Estimates, from a fitted model

ML-estimated Hill shear modulus [GPa]
GaMn2C: 82
TiC0.8924N0.0776: 197
Fe2Hf0.8Ti0.2: 83
Mg0.15Zn0.85F2: 37.9
Hf3Si0.17Ge0.83C2: 124
Br0.59Co0.41: 9.7
Ga1.96La0.04O3: 79
Sr9Ge3N10: 36.4
Hg2Ge: 13.0
Ga0.02Cu2Ge0.98Se3: 22.8
FeEuCl4: 12.8
LiNdF4: 34.2
AlEu2C: 27.3
ZnK2O2 (space group No. 139): 18.5
SbPF8: 7.1
Zr0.95Ti0.05C0.98: 167
PdY4: 19.5
KBaF3: 19.4
Co4Sn3.81Sb8.19: 48.7
RbSbS2O8: 14.6
SrDy2Ga2O7: 77
BeCa2F6: 32.5
Nd2La2CaO7 (space group No. 139): 60
Fe4Nb2Er: 64
GaYSr2S5: 27.9
Gd3Sb5Se12: 19.4
Si0.73Ge0.27: 61
Al0.768Gd0.032Co6.32W0.88: 100
La2MgSi2 (space group P4/mbm): 43.7
CoAlV6C4: 113
Os3Ni8Al5La2: 56
Co6ZnZr4B5: 112